# Machine-learning estimates for real and hypothetical materials (not first-principles results)

Crystal & Symmetry & Theory & Interband part of Im ε(ω) at a photon energy of 3 eV \\
\hline
Ba2Au5Ga5 & Amm2 & ML-r²SCAN & 12 \\
orthorhombic TaNbTcMo$_3$ & Pmm2 & ML-r²SCAN & 24 \\
orthorhombic WPdGe & Cmcm & ML-r²SCAN & 17 \\
monoclinic RbPtAg & Pc & ML-r²SCAN & 8 \\
monoclinic SrLa$_2$CaCo & C2/m & ML-r²SCAN & 8 \\
LiLa6Ir3Pt & C2 & ML-r²SCAN & 14 \\
cubic Na$_3$Ca$_4$F$_{12}$ & Im-3 & ML-r2SCAN+U & 0.12 \\
SrNiIn3 & Cmmm & ML-r²SCAN & 13 \\
tetragonal MnRuGa$_2$ & I4/mmm & ML-r²SCAN & 17 \\
Be2Cr3Pd2Rh & Pm-3n & ML-r²SCAN & 15 \\
monoclinic Ba$_3$Ga$_2$Sn$_4$ & C2/m & ML-r²SCAN & 16 \\
tetragonal NaCa$_2$ & P4/nmm & ML-r²SCAN & 1.2 \\
orthorhombic NbPd & Cmcm & ML-r²SCAN & 17 \\
hexagonal Ta$_4$BiC$_3$ & P6$_3$/mmc & ML-r²SCAN & 13 \\
tetragonal SrIn$_3$Au$_4$ & P4/mmm & ML-r²SCAN & 6.3 \\
hexagonal Cu$_3$P & P6$_3$mc & ML-r²SCAN & 16 \\
orthorhombic Sr$_5$Ru$_2$Au & Pmm2 & ML-r²SCAN & 7.4 \\
trigonal SnCa$_2$GdO & P-31m & ML-r2SCAN+rVV10 & 10 \\
ZnGe2 & Fm-3m & ML-r²SCAN & 15 \\
cubic MgCuAuGa & F-43m & ML-r²SCAN & 12 \\
hexagonal Tm$_3$Mg$_3$RhCo$_2$ & P-62m & ML-r²SCAN & 11 \\
ZrRhPdAl & F-43m & ML-r²SCAN & 14 \\
monoclinic Sm$_2$Y$_6$Cu$_5$B$_{15}$Pd$_{47}$ & P2$_1$/m & ML-r²SCAN & 12 \\
tetragonal CaPd$_5$Si$_2$ & P4/mmm & ML-r²SCAN & 9 \\